Cu2FeRh3Se7 in P-31m | ML-r2SCAN+U | predicted least direct gap: 0.4 eV
Li2MgSiSeS3 in Cm, No. 8, at 300 K | ML-DFT (r2SCAN) | median speed (heat carriers): 2.8 km/s
Y6Sb5Te in C2/m, No. 12 | ML-r2SCAN+rVV10 | resistivity times mean free path: 40 ×10⁻¹⁶ Ω m²
BaFe(WO4)2 in P-1, No. 2 | ML-r2SCAN+U | distance to the next valence band of its spin: 1.26 eV
Ra2LaSbO6 in P21/c, No. 14 | ML-hybrid DFT (HSE06) | predicted least direct gap with spin-orbit coupling: 5.6 eV
Ti2MnBe in Fm-3m, No. 225 | ML-DFT (r2SCAN) | spin polarisation at Fermi level: -56 %
Y2RhPt3Si4 in P-4m2, No. 115 | ML-DFT (r2SCAN) | daylight through a 10 nm film: 33 %
AgSb3O8 in Ibam, No. 72 | ML-DD-r2SCANH with spin-orbit coupling | excess of the least direct gap over the band gap by DD-r2SCANH: 0.02 eV